Estimated by a model fitted to DFT

When Mg migration by the interstitial mechanism in Si2N2O [Cmc21] (orthorhombic, charge 0) is calculated with ML-r²SCAN, the migration barrier is 0.74 eV.
When the Cr$_{i}$–F$_{i}$ center in monoclinic HfO$_2$ is calculated with ML-predicted HSE06 (remark: shallow levels aren't counted), the (-1/0) thermodynamic transition level above the valence band edge is 4 eV.
We ran ML-estimated HSE06 on the Cl$_{C}$–Hf$_{Si}$ center in 4H-SiC and found that its binding energy E$_b$ (Cl$_{C}^{-1}$ + Hf$_{Si}^{0}$ -> (Cl$_{C}$–Hf$_{Si}$)$^{-1}$, energy cost of separating the pair) is 0.91 eV.
We ran ML-HSE06 on the As$_{O}$–Sc$_{Zr}$ center in monoclinic ZrO$_2$ and found that its binding energy E$_b$ (As$_{O}^{-1}$ + Sc$_{Zr}^{-1}$ -> (As$_{O}$–Sc$_{Zr}$)$^{-2}$, energy cost of separating the pair) is -0.1 eV.